Output of a DFT surrogate for materials that may not exist

ML-r²SCAN run on BaSr3Au3 (Cmcm) finished: electrical resistivity times electron MFP = 31.2 ×10⁻¹⁶ Ω m²
ML-r²SCAN run on TaMoIr6 (No. 123) finished: electrical resistivity times electron MFP = 11.3 ×10⁻¹⁶ Ω m²
ML-r²SCAN run on GaNb2Rh (No. 59) finished: electrical resistivity times electron MFP = 12.8 ×10⁻¹⁶ Ω m²
ML-r²SCAN run on Nb6NiMo5Ir2Ru (P-3m1) finished: electrical resistivity times electron MFP = 16.0 ×10⁻¹⁶ Ω m²
ML-r²SCAN run on BaSr9Ca3Ga12Ir (No. 65) finished: electrical resistivity times electron MFP = 42.5 ×10⁻¹⁶ Ω m²
ML-r²SCAN run on Ce3AuN (No. 62) finished: electrical resistivity times electron MFP = 32.1 ×10⁻¹⁶ Ω m²
ML-r²SCAN run on Sc6ZnIr2 (No. 194) finished: electrical resistivity times electron MFP = 31.0 ×10⁻¹⁶ Ω m²
ML-r²SCAN run on Ba2RhPd3As4 (No. 115) finished: electrical resistivity times electron MFP = 16.0 ×10⁻¹⁶ Ω m²